Surrogate-model predictions for known or invented materials (not simulated directly)

- TiAl2 on ZnO(0001): ML-r²SCAN with HSE06 band edges (remark: this method failed a lab check) n-type SBH -0.80 eV
- Na4Fe5O10 (P-1): ML-HSE06 predicted VBM–CBM gap 1.78 eV
- Pt2CoPd (P4/mmm): ML-r2SCAN E_f -0.10 eV atom⁻¹
- TaRuOsSi (P4/nmm), (0 0 1) face: ML-r2SCAN work function φ 4.62 eV
- LiAlS2 (P-4m2), temperature: 300: ML-r2SCAN r2SCAN-BTE orientationally averaged lattice thermal conductivity at 300 K in the isotopically pure limit 39 W/(m K)
- AlAs (001) contacted by ZrB2: ML-r2SCAN interfacial energy 1.78 J m⁻²
- Sr2Tl6W4SO16 (P1), (1 0 -1) face: ML-r2SCAN ionization energy 5.29 eV
- ScTiSbO6 (P321), titanium monovacancy, at the chemical potential limit most favorable to the defect: ML-r²SCAN with HSE06 band edges (remark: further charges may be stable) formation energy with the Fermi level at midgap 6.21 eV
- hexagonal AuSn (10-10)/cubic Ge (100) stack, lattice match 2: ML-r²SCAN+rVV10 (remark: this method failed a lab check) work of separation (WoS) 1.44 J m⁻²
- TlGaTeO6 (P-31c): ML-r2SCAN static dielectric constant ε0 13.2
- TaB2 (P6/mmm): ML-r2SCAN shear modulus of elasticity 205 GPa
- β-Ga2O3 (100) contacted by LaIr5: ML-r²SCAN with HSE06 band edges (remark: this method failed a lab check) n-type SBH 0.36 eV
- W(Sb) alloy at 600 K: ML-r2SCAN ΔG_seg (bulk → GB) -1.84 eV
- a-SnO2–P2O5 (75 mol% SnO2, 25 mol% P2O5): ML-r²SCAN+rVV10 (remark: a learned potential made the glass) ρ 4.75 g/cm^3
- AlGaN2 (10-10) contacted by Fe3Si: ML-r²SCAN with HSE06 band edges (remark: this method failed a lab check) n-type SBH 1.80 eV
- Ba2Y2O5 (C2/m), potassium substituting for barium, at the chemical potential limit most favorable to the defect: ML-r²SCAN with HSE06 band edges (remark: further charges may be stable) formation energy with the Fermi level at midgap -0.59 eV